Output of a DFT surrogate (not first-principles results)

Q: What does ML-DFT (r2SCAN) give for the (100) surface of Li5Ni5Al8Zn24 (Amm2)?
A: The work function φ is 4.08 eV.

Q: What does ML-DFT (r2SCAN) give for the (001) facet of ScPtGaGe3 (C2)?
A: The γ_surf is 0.91 J m⁻².